Machine-learning estimates, not calculations

formula  theory  work of separation W_sep [J m⁻²]
InSe (0001) (R3m) covered by CaSb2O6 (10-11) (P-31m)  ML-estimated r²SCAN+rVV10  0.3